Machine-learning estimates, not calculations

Calculations on substitutional N on the O sublattice beside a Mn atom occupying an Al site in α-Al2O3 with estimated HSE06 yield a stabilization energy of the pair in Mn_Al(-1) + N_O(-1) → Mn_Al–N_O(-2) of -0.65 eV.
With ML-predicted HSE06, we obtain for substitutional aluminum on the hafnium sublattice next to a nitrogen atom at an interstitial site in monoclinic HfO2 (remark: shallow levels aren't counted) a (-2/-4) level measured from the valence band maximum of 4 eV.